{"formula": "trigonal K8BaCa3V5AuO13", "sg": "P3m1", "case": "(01-11) facet", "xc": "ML-r2SCAN meta-GGA", "electron work function [eV]": 2.01}